Estimates from a network trained on simulations for real and hypothetical materials

- Na2Zn3 (R-3m): ML-r2SCAN resistivity times mean free path along worst axis 27.4 ×10⁻¹⁶ Ω m²
- Ag6Au5Sc (Immm): ML-r2SCAN resistivity times mean free path along worst axis 16.5 ×10⁻¹⁶ Ω m²
- VNiP (Cmcm): ML-r2SCAN resistivity times mean free path along worst axis 26.0 ×10⁻¹⁶ Ω m²
- Sc2Ni2Cu (Immm): ML-r²SCAN+rVV10 resistivity times mean free path along worst axis 21.6 ×10⁻¹⁶ Ω m²
- Al4Ni2In5 (P2/m): ML-r2SCAN resistivity times mean free path along worst axis 18.5 ×10⁻¹⁶ Ω m²
- Sc4PdIn2Bi (P-6m2): ML-r2SCAN resistivity times mean free path along worst axis 35.0 ×10⁻¹⁶ Ω m²
- Y4Al4Ga3Cu3Rh4 (Pmmn): ML-r2SCAN resistivity times mean free path along worst axis 33.6 ×10⁻¹⁶ Ω m²
- Ba2In2Co2As (P4/mmm): ML-r2SCAN resistivity times mean free path along worst axis 95 ×10⁻¹⁶ Ω m²
- Sr21Ca3Ag20Pd4 (Cmmm): ML-r2SCAN resistivity times mean free path along worst axis 21.7 ×10⁻¹⁶ Ω m²
- CuGe13Si17P (Pm): ML-r2SCAN resistivity times mean free path along worst axis 491 ×10⁻¹⁶ Ω m²
- Sc2CBi (P63/mmc): ML-r2SCAN resistivity times mean free path along worst axis 171 ×10⁻¹⁶ Ω m²
- Y2Rh2Cu (Immm): ML-r2SCAN resistivity times mean free path along worst axis 20.0 ×10⁻¹⁶ Ω m²